# Approximate values from a learned model for real and hypothetical materials

- amorphous Hf<sub>0.6</sub>Ho<sub>0.4</sub>O<sub>1.8</sub>/InGaAs<sub>2</sub> heterojunction: ML-r²SCAN with hybrid band edges (remark: a learned potential made the glass; this method failed a lab check; 4f levels left out) conduction band offset (Hf<sub>0.6</sub>Ho<sub>0.4</sub>O<sub>1.8</sub> minus InGaAs<sub>2</sub>) 2.9 eV
- amorphous La<sub>0.9</sub>Y<sub>0.1</sub>O<sub>1.5</sub>/GaSb heterojunction: ML-r²SCAN with hybrid band edges (remark: a learned potential made the glass; this method failed a lab check) conduction band offset (La<sub>0.9</sub>Y<sub>0.1</sub>O<sub>1.5</sub> minus GaSb) 2.3 eV
- amorphous Be<sub>2</sub>Y<sub>2</sub>O<sub>5</sub>/WS<sub>2</sub> monolayer heterojunction: ML-r²SCAN with hybrid band edges (remark: a learned potential made the glass; this method failed a lab check) conduction band offset (Be<sub>2</sub>Y<sub>2</sub>O<sub>5</sub> minus WS<sub>2</sub>) 3.3 eV
- amorphous Zn<sub>0.6</sub>Ti<sub>0.4</sub>O<sub>1.7</sub>/GaN heterojunction: ML-r²SCAN with hybrid band edges (remark: a learned potential made the glass; this method failed a lab check) conduction band offset (Zn<sub>0.6</sub>Ti<sub>0.4</sub>O<sub>1.7</sub> minus GaN) 1.1 eV
- amorphous P<sub>2</sub>O<sub>5</sub>/MoSe<sub>2</sub> monolayer heterojunction: ML-r²SCAN with hybrid band edges (remark: a learned potential made the glass; this method failed a lab check) conduction band offset (P<sub>2</sub>O<sub>5</sub> minus MoSe<sub>2</sub>) 2.1 eV
- amorphous Sn<sub>0.4</sub>Zr<sub>0.6</sub>O<sub>2</sub>/GaP heterojunction: ML-r²SCAN with hybrid band edges (remark: a learned potential made the glass; this method failed a lab check) conduction band offset (Zr<sub>0.6</sub>Sn<sub>0.4</sub>O<sub>2</sub> minus GaP) 0.0 eV
- amorphous Al<sub>0.6</sub>Si<sub>0.4</sub>O<sub>1.24</sub>N<sub>0.31</sub>/InP heterojunction: ML-r²SCAN with hybrid band edges (remark: a learned potential made the glass; this method failed a lab check) conduction band offset (Al<sub>0.6</sub>Si<sub>0.4</sub>O<sub>1.24</sub>N<sub>0.31</sub> minus InP) 3.3 eV
- amorphous La<sub>0.6</sub>Si<sub>0.4</sub>O<sub>1.03</sub>N<sub>0.44</sub>/GaN heterojunction: ML-r²SCAN with hybrid band edges (remark: a learned potential made the glass; this method failed a lab check) conduction band offset (La<sub>0.6</sub>Si<sub>0.4</sub>O<sub>1.03</sub>N<sub>0.44</sub> minus GaN) 1.8 eV
- amorphous Sc0.7Ti0.3O1N0.43 on Ge: ML-r²SCAN with hybrid band edges (remark: a learned potential made the glass; this method failed a lab check) conduction band offset (Sc<sub>0.7</sub>Ti<sub>0.3</sub>O<sub>1</sub>N<sub>0.43</sub> minus Ge) 1.5 eV
- amorphous Mg<sub>0.5</sub>Ti<sub>0.5</sub>S<sub>1.29</sub>N<sub>0.14</sub>/4H-SiC heterojunction: ML-r²SCAN with hybrid band edges (remark: a learned potential made the glass; this method failed a lab check) conduction band offset (Mg<sub>0.5</sub>Ti<sub>0.5</sub>S<sub>1.29</sub>N<sub>0.14</sub> minus 4H-SiC) -0.1 eV
- amorphous Ge<sub>2</sub>Pr<sub>2</sub>O<sub>7</sub>/GaN heterojunction: ML-r²SCAN with hybrid band edges (remark: a learned potential made the glass; this method failed a lab check; 4f levels left out) conduction band offset (Ge<sub>2</sub>Pr<sub>2</sub>O<sub>7</sub> minus GaN) 1.5 eV
- amorphous Mg<sub>0.3</sub>Ca<sub>0.7</sub>O/GaN heterojunction: ML-r²SCAN with hybrid band edges (remark: a learned potential made the glass; this method failed a lab check) conduction band offset (Ca<sub>0.7</sub>Mg<sub>0.3</sub>O<sub>1</sub> minus GaN) 1.0 eV